1. PbLi2Se3 [P21/c, monoclinic]: ML-r2SCAN shear modulus 16.3 GPa